Calculated results with some random noise added

monoclinic hafnium dioxide, Si–Li defect pair (Si_{Hf}–Li_{i})
functional: approximate hybrid DFT (HSE06)
remark: some electrons of Si_Hf(-2) may be the host's own; some electrons of Li_i(-1) may be the host's own
binding energy Eb (energy cost of separating the pair) for EF at the CBM: 1.1 eV